Estimates for ideal, clean interfaces

When the CoPt (101) (P4/mmm)/sodium sulfide (111) (Fm-3m) interface is calculated with ML-predicted r²SCAN+rVV10 (remark: this method failed a lab check: work of separation), the work of interfacial separation is 0.58 J/m². When the HoHg (111) (Pm-3m)/sodium (110) (Im-3m) interface is calculated with ML-predicted r²SCAN+rVV10, the work of interfacial separation is 1.06 J/m². We ran ML-predicted r²SCAN+rVV10 on the rhodium (111) (Fm-3m)/holmium monotelluride (100) (Fm-3m) interface and found that its work of interfacial separation is 2.84 J/m². We ran ML-predicted r²SCAN+rVV10 on the palladium (100) (Fm-3m)/LaCd (110) (Pm-3m) interface and found that its work of interfacial separation is 4.07 J/m².